Estimates, from a fitted model

# ML-estimated cell parameter a [ångströms]
Ce5Sn3Br (P63/mcm), 9.6
Yb$_6$Ta$_4$Sc$_{43}$ (P6$_3$/mcm, No. 193), 9.5
LuSSb (F-43m, No. 216), 4.10
Nd3CoO (Pm-3m), 5.38
LuSc$_2$BrO$_4$ (P4/mmm, No. 123), 4.14
Ho$_4$Si$_2$Se$_{0.2}$S$_{2.8}$O$_7$ (I4$_1$/amd, No. 141), 11.1
HoCoSnRh (F-43m), 6.6
TbAsPt (F-43m, No. 216), 5.86
EuFe2As1.8P0.2 (I4/mmm), 3.94
K2NiSi3S8 (Fd-3m), 10.4
C$_5$H$_5$MnN$_3$S$_6$ (R-3c, No. 167), 10.9
CeS$_{0.9}$O$_{0.1}$F (P4/nmm, No. 129), 4.05
Sb$_2$Te$_{2.84}$Se$_{0.16}$ (R-3m, No. 166), 4.23
Rb$_2$Ti$_{0.87}$Sn$_{0.13}$Br$_6$ (Fm-3m, No. 225), 11.2
AgSn$_2$F$_5$ (P4$_2$/nbc, No. 133), 7.8
Sn4GeO6 (P63/mmc), 8.1
RbTl (I41/acd), 10.0
Sb$_5$Ir$_3$Se (P6$_3$/mcm, No. 193), 7.8
Ti0.79Cd0.21O2 (P42/nmc), 5.11
Nb$_{0.94}$Pt$_{0.06}$ (Im-3m, No. 229), 4.51
Hg(AlTe2)2 (R-3m), 6.08
MgFe$_2$Ge$_2$ (P-3m1, No. 164), 4.33
half-Heusler GdSbPt, 6.6
SrTiF6 (R-3), 7.1
EuCoSi$_3$ (I4mm, No. 107), 4.12
ZrAg$_2$Ge (Fm-3m, No. 225), 7.0
K$_2$Rh$_{12}$As$_7$ (P-6, No. 174), 8.5
Rh$_4$C$_3$ (R-3m, No. 166), 4.04
Sc0.27Ta0.73Co2 (Fd-3m), 7.0
Pr$_3$Ni$_{10}$Rh$_3$O$_2$ (P6/mmm, No. 191), 5.12
Re$_2$Lu (P6$_3$/mmc, No. 194), 5.67
Ce$_4$Si$_4$O$_{3.24}$N$_{6.3296}$Br$_{0.5504}$Cl$_{0.88}$ (P2$_1$3, No. 198), 8.4